- amorphous Ge36P13Te34Se17: ML-r²SCAN (remark: a learned potential made the glass) static dielectric constant 22
- YZrO (R-3m), neutral oxygen vacancy defect, at the O-rich extreme: ML-r²SCAN ΔE_f 6.4 eV
- Ba3P14 (P21/c): ML-r²SCAN r2SCAN high-frequency relative permittivity 6.8
- CsPaTe2Br (P21/m): ML-r²SCAN+rVV10 effective mass of electrons 19 m₀